At the ML-HSE06 level, BiInTe2 (space group Cmcm) shows a predicted band gap of 0.00 eV. At the ML-r2SCAN level, NbV2B4 (space group Immm) shows a room-temperature resistivity of 10.2 μΩ·cm. According to ML-r2SCAN+U, C2H7MnO8P (space group P21/c) has a formation energy of -1.39 eV atom⁻¹. According to ML-r2SCAN, Mg2Ga3Ag3O8 (space group R3) has a modulus of elasticity in shear of 27.1 GPa.